Estimates, from a fitted model

Columns: ML-estimated direct energy gap [eV]; ML-estimated Debye θ [kelvin]
NbCu4Se4: 1.76, 250
Bi2CeO5: 2.46, 280
K2Mn3Se7: 0.94, 180
Ga0.79In1.21O3: 3.88, 480
Ag2SbCl5: 3.53, 130
Ba2NiIrO6: 0.82, 310
Mg8F3O10: 6.55, 730
Cs2Ta4Se11: 0.80, 140